ML estimates for materials that may not exist (not simulated directly).

Bi in Ag at 450 K
functional: ML-DFT-r2SCAN
free energy of segregation to grain boundaries: -0.4 eV

SrTeSe2 [Pm], Cl on Se's site
functional: ML-DD-RSH-CAM
remark: further charges may be stable
transition level above valence band (+1/0): 1.0 eV